Surrogate-model predictions for possibly hypothetical materials.

Calculations on monoclinic CdCuGaS₃ (010) (space group Cm) (from the bulk band edges) with ML-HSE yield an ionization potential of 5.6 eV.
Calculations on Al16C8TeS7 (space group I-4) with an ML model of an optimally tuned hybrid with spin-orbit coupling yield an estimated band gap of 2.4 eV.
Calculations on a-TiO₂–B₂O₃–MgO (55.3 mol% TiO₂, 25.8 mol% B₂O₃, 18.9 mol% MgO) with ML-r2SCAN+rVV10 (remark: a learned potential made the glass) yield a Young's modulus of 89 GPa.
With ML-r2SCAN, without spin-orbit coupling, over all directions, we obtain for YSb3S6 (space group Pmn21) an electron effective mass of 0.6 m_e.
Calculations on hexagonal ordered Cs₂.₅Na₀.₅As (space group P6₃/mmc) (at 300 K) with ML-r2SCAN+rVV10 yield an isotopically pure lattice thermal conductivity of 0.4 W/(m K).
With an ML model of a dielectric-dependent hybrid+SOC, we obtain for CaSnO₃/YLuO₃, (001) orientation, at the in-plane lattice constant of Sr₀.₅Pb₀.₅SnO₃ (remark: this method failed a lab check) a hole barrier from the first layer into the second of -1.2 eV.
With ML-r²SCAN, we obtain for the crystalline Nb₃ScN₄–HfO₂ interface (remark: a learned potential made the glass) a unrelaxed work of separation of 2.0 J/m².
With ML-r2SCAN+rVV10, we obtain for P-3m1 La2O2S(0001) on I-42d CdSnAs2(110) (remark: this method failed a lab check) a work of separation of 0.5 J/m².
Calculations on triclinic C₁₂H₂₄CuCl₁₀O₈ (space group P-1) with ML-r2SCAN+rVV10 yield a shear modulus of 6 GPa.
Calculations on P63/mmc Be(0001) on I-42d CuInS2(110) with ML-r2SCAN+rVV10 (remark: this method failed a lab check) yield a work of separation of 1.0 J/m².
Calculations on monoclinic Al₁₀Li₂STe₁₆Zr (space group P2₁/m) (temperature: 300) with ML-r2SCAN+rVV10 yield a mean lattice thermal conductivity with one isotope of each element at 300 K by the Boltzmann equation in r2SCAN of 1.4 W/(m K).
With ML-r²SCAN, we obtain for orthorhombic Ag₂CaCo₃LaY₂ (space group Amm2) a bulk modulus of 61 GPa.